Estimates from a network trained on simulations for real and hypothetical materials (not calculations).

ML-r2SCAN with spin–orbit coupling predicts that Cl6 Cs2 Sn1 [#225] has a conduction spin splitting of 0.0 meV.